| Compound | Symmetry | System | Functional | Result |
|---|---|---|---|---|
| Na4Sc3NpS8 | R-3m | - | ML-r2SCAN shifted to the HSE06 gap | Δn(589 nm) 0.70 |
| Cs3Ta9Si2SnSb12 | P4/nmm | - | ML-r2SCAN+rVV10 | ε_2^inter(2 eV) 11.7 |
| CsSb2F11 | Fdd2 | - | ML-r2SCAN | volume 18.2 Å³/atom |
| R-3 CrI3(0001)/P-3m1 CaMg2N2(10-11) | - | - | ML-r2SCAN+rVV10 with HSE06 band edges | conduction band offset (CrI3 relative to CaMg2N2) -2.39 eV |
| ordered Ba0.125Sr0.125Ca0.75 | P-6m2 | - | ML-r2SCAN | negative of the ratio of the real to the imaginary part of the permittivity at 633 nm 1.65 |
| ScTi7AlFe7 | P2/m | - | ML-r2SCAN | ε_2 at 633 nm 27.4 |
| Co3Si | Imm2 | - | ML-r2SCAN | stiffness coefficient c12 157 GPa |
| BaCuAs2O7 | P-1 | at 300 K | ML-r2SCAN | four-phonon scattering as a percentage of all scattering of heat-carrying phonons 13.1 |